{"compound": "In0.625Ga0.375As0.6875P0.3125/In0.5Al0.5As0.5Sb0.5 heterojunction on a (001) Hg0.6875Zn0.3125Se substrate", "method": "ML-HSE06+SOC", "remark": "this method failed a lab check", "hole barrier from the first layer into the second [eV]": -0.2}
{"compound": "In0.1875Ga0.8125As/ZnSe0.875Te0.125 heterojunction on a (001) InP substrate", "method": "ML-HSE06+SOC", "remark": "this method failed a lab check", "hole barrier from the first layer into the second [eV]": 0.7}
{"compound": "In0.8125Al0.1875P/InAs heterojunction on a (110) ZnTe substrate", "method": "ML-HSE06+SOC", "remark": "this method failed a lab check", "hole barrier from the first layer into the second [eV]": -0.4}
{"compound": "Zn0.1875Cd0.8125Se/In0.25Al0.75As heterojunction on a (001) AlAs0.5Sb0.5 substrate", "method": "ML-HSE06+SOC", "remark": "this method failed a lab check", "hole barrier from the first layer into the second [eV]": -0.5}
{"compound": "MgS0.8125Te0.1875/In0.25Al0.125Ga0.625As0.875P0.125 heterojunction on a (001) GaAs substrate", "method": "ML-HSE06+SOC", "remark": "this method failed a lab check", "hole barrier from the first layer into the second [eV]": -1.3}
{"compound": "In0.25Ga0.75As0.3125Sb0.6875/AlAs0.375Sb0.625 heterojunction on a (110) GaAs substrate", "method": "ML-HSE06+SOC", "remark": "this method failed a lab check", "hole barrier from the first layer into the second [eV]": 0.6}
{"compound": "Al0.5Ga0.5As/Hg0.0625Zn0.125Cd0.8125Se heterojunction on a (001) GaAs substrate", "method": "ML-HSE06+SOC", "remark": "this method failed a lab check", "hole barrier from the first layer into the second [eV]": 0.4}
{"compound": "MgS0.125Se0.875/In0.25Al0.75As heterojunction on a (110) InP substrate", "method": "ML-HSE06+SOC", "remark": "this method failed a lab check", "hole barrier from the first layer into the second [eV]": -1.7}
{"compound": "Hg0.5625Mg0.4375S/In0.5Al0.5As0.75P0.25 heterojunction on a (001) InP substrate", "method": "ML-HSE06+SOC", "remark": "this method failed a lab check", "hole barrier from the first layer into the second [eV]": -0.9}
{"compound": "In0.5Al0.3125Ga0.1875As/In0.375Al0.625As0.5625Sb0.4375 heterojunction on a (001) InP substrate", "method": "ML-HSE06+SOC", "remark": "this method failed a lab check", "hole barrier from the first layer into the second [eV]": -0.4}
{"compound": "In0.1875Al0.625Ga0.1875As/In0.0625Al0.9375P0.6875Sb0.3125 heterojunction on a (001) In0.8125Al0.1875P substrate", "method": "ML-HSE06+SOC", "remark": "this method failed a lab check", "hole barrier from the first layer into the second [eV]": -0.1}
{"compound": "In0.625Al0.375As/In0.1875Al0.0625Ga0.75P heterojunction on a (001) InP substrate", "method": "ML-HSE06+SOC", "remark": "this method failed a lab check", "hole barrier from the first layer into the second [eV]": 0.0}
{"compound": "AlAs0.875P0.125/AlP0.9375Sb0.0625 heterojunction on a (001) GaAs substrate", "method": "ML-HSE06+SOC", "remark": "this method failed a lab check", "hole barrier from the first layer into the second [eV]": 0.0}
{"compound": "In0.4375Al0.5625As0.25Sb0.75/Hg0.625Cd0.375S0.8125Te0.1875 heterojunction on a (110) InP substrate", "method": "ML-HSE06+SOC", "remark": "this method failed a lab check", "hole barrier from the first layer into the second [eV]": 1.0}
{"compound": "In0.75Al0.1875Ga0.0625As0.625Sb0.375/InP0.5625Sb0.4375 heterojunction on a (001) InAs substrate", "method": "ML-HSE06+SOC", "remark": "this method failed a lab check", "hole barrier from the first layer into the second [eV]": 0.0}
{"compound": "In0.875Ga0.125As/In0.375Al0.625As0.5625Sb0.4375 heterojunction on a (001) InP substrate", "method": "ML-HSE06+SOC", "remark": "this method failed a lab check", "hole barrier from the first layer into the second [eV]": -0.1}
{"compound": "In0.1875Al0.75Ga0.0625As/In0.125Al0.125Ga0.75P heterojunction on a (110) Al0.0625Ga0.9375P substrate", "method": "ML-HSE06+SOC", "remark": "this method failed a lab check", "hole barrier from the first layer into the second [eV]": 0.4}
{"compound": "In0.375Ga0.625As/In0.125Al0.875As on In0.3125Al0.6875P(110)", "method": "ML-HSE06+SOC", "remark": "this method failed a lab check", "hole barrier from the first layer into the second [eV]": 0.6}
{"compound": "Si0.375Ge0.625/Si0.1875Ge0.8125 heterojunction on a (110) GaAs substrate", "method": "ML-HSE06+SOC", "remark": "this method failed a lab check", "hole barrier from the first layer into the second [eV]": -0.1}
{"compound": "GaAs0.3125Sb0.6875/CdSe0.6875Te0.3125 on InP(001)", "method": "ML-HSE06+SOC", "remark": "this method failed a lab check", "hole barrier from the first layer into the second [eV]": 0.8}
{"compound": "In0.6875Al0.3125As/In0.5625Al0.4375As0.1875P0.8125 heterojunction on a (001) InAs substrate", "method": "ML-HSE06+SOC", "remark": "this method failed a lab check", "hole barrier from the first layer into the second [eV]": 0.2}
{"compound": "AlAs/Zn0.5625Mg0.4375Te heterojunction on a (110) GaSb substrate", "method": "ML-HSE06+SOC", "remark": "this method failed a lab check", "hole barrier from the first layer into the second [eV]": 0.2}
{"compound": "In0.8125Al0.1875As0.6875P0.3125/InP heterojunction on a (110) InP substrate", "method": "ML-HSE06+SOC", "remark": "this method failed a lab check", "hole barrier from the first layer into the second [eV]": 0.3}
{"compound": "AlAs0.8125Sb0.1875/AlAs0.1875Sb0.8125 heterojunction on a (110) GaAs substrate", "method": "ML-HSE06+SOC", "remark": "this method failed a lab check", "hole barrier from the first layer into the second [eV]": -0.8}